V14RhSn (space group No. 65) by ML-DFT-r2SCAN → interband ε2 (1 eV) 50.1
Li2Ni3Ag6Ge4S15 (space group No. 36) by ML-r2SCAN shifted to the HSE06 gap → birefringence at long wavelengths 0.093
Nb3MnFe2C6 (space group No. 38) by ML-DFT-r2SCAN → volume 10.11 Å³ per atom
Ta6Mo16S3N13 (space group P63/mmc) by ML-DFT-r2SCAN → daylight through a 10 nm film 19.1 %